Every entry in this file is a machine-learned estimate of what the listed functional would return, not a calculated or measured result. Some random noise has been added.

Applied to an interface between HfSi and SiGe(100) containing one Ti atom in an interstitial position (remark: an idealized interface), estimated DFT-r2SCAN gives the segregation energy per dopant atom as -2.5 eV.
The estimated DFT-HSE06 result for the interstitial binding energy (relative to the existing neutral cluster and a distant neutral interstitial, positive if bound) of the Be2V cluster in Si after capturing a single Cl interstitial is about 4.7 eV.
For an interface between IrSn and Si(100) containing Ge on a host lattice site (remark: an idealized interface), the segregation energy (minimum dopant energy over interface sites minus its energy within the semiconductor) expected from estimated DFT-r2SCAN is about 0.1 eV.
For reference, the estimated DFT-HSE06 pairing energy for neutral pair from neutral constituents (positive = bound) for a defect pair of interstitial B and C incorporated on the F sublattice in CaF2 (Fm-3m) is 6.6 eV.
With the estimated DFT-HSE06 functional, the binding energy (positive if they attract) (between neutral defects) for Se_{As}-V_{As} in zinc blende aluminum arsenide works out to about 0.8 eV.
Entry for substitutional In at the plane of contact between Mo and Si(111) (remark: an idealized interface): estimated DFT-r2SCAN dopant segregation energy = -1.1 eV.
Entry for N on O's site next to Sn on Zr's site in ZrSiO4 (I41/amd): estimated DFT-HSE06 complex binding energy (neutral defects, isolated defects minus complex) = 0.5 eV.
Result for the Ag_i–Ru_Si complex in Si-I, estimated DFT-HSE06 level, binding energy (positive if they attract) (between neutral defects): 2.03 eV.
The value we adopt for the estimated DFT-r2SCAN segregation energy per atom (most stable interface position minus a position inside the semiconductor) of an interface between WB and Si(110) containing Ge on a host lattice site (remark: an idealized interface) is 0.1 eV.
Density functional theory with estimated DFT-r2SCAN puts the work of separation after relaxation for the Al(111)/C49-type TiSi2(010) stack with 1.4e15 atoms/cm² of B between the layers (remark: not checked against measurements) at 1.77 J m⁻².
Note that the estimated DFT-r2SCAN best-site segregation energy (interface minus semiconductor interior) for Au at an interstitial site placed at the a-TiO2-on-Si(100) interface (remark: an idealized interface; a learned potential made the glass) is about -1.5 eV.
Based on estimated DFT-r2SCAN, the minimum segregation energy (interface minus semiconductor interior, at the most favourable site) for one Mo atom in an interstitial position sitting between the NiSi2 film and the Si(110) surface (remark: an idealized interface) is estimated at -2.4 eV.
For an interstitial Fe atom where LaZn meets Si(100) (remark: an idealized interface), we find the estimated DFT-r2SCAN interfacial segregation energy (energy at the preferred interface site, taking the semiconductor interior as zero) to be -2.0 eV.
For a single N atom replacing Si at an interface site in the NiSb/SiGe(100) stack (remark: an idealized interface), the segregation energy (final minus initial energy as the dopant leaves the semiconductor interior for the best interface site) at the estimated DFT-r2SCAN level of theory is about -1.24 eV.
For the Cu(111)/Ni2Si(210) boundary decorated with a sheet density of 6.4e14 O atoms per cm² (remark: not checked against measurements), the relaxed interfacial work of separation at the estimated DFT-r2SCAN level of theory is 1.1 J m⁻².
If you need the complex binding energy (neutral pair from neutral constituents, energy released on pairing) for the Mo_i–Pt_i pair in Si-I, estimated DFT-HSE06 gives 1.35 eV.
Within the estimated DFT-HSE06 approximation, the binding energy (neutral pair from neutral constituents, positive if bound) for Ru on Si's site next to interstitial Pt in zinc-blende SiGe (F-43m, an ordered alloy) takes the value about 1.45 eV.
The binding energy of the complex (neutral pair from neutral constituents, positive if bound) that estimated DFT-HSE06 assigns to the nickel interstitial adjacent to ruthenium substituting for germanium (Ni_i–Ru_Ge) in zinc blende Si0.5Ge0.5 (long-range-ordered alloy) is about 1.2 eV.
